Compound; Functional; Energy per unit area to separate the interface into unrelaxed slabs [J/m2]
monolayer arsenene on Sn(100); ML-r²SCAN+rVV10; 0.4
monolayer WSi2N4 on Ru(11-20); ML-r²SCAN+rVV10; 0.9
WSi2(110)/single-layer BiOI junction; ML-r²SCAN+rVV10; 0.6
TaN(100)/single-layer SnO junction; ML-r²SCAN+rVV10; 1.6